According to ML-r2SCAN+rVV10, Fd-3m MgIn2S4 (100) with a Fm-3m Ir (111) overlayer (remark: this method failed a lab check) has a work per unit area to separate the interface into two free surfaces of 1.88 J/m^2.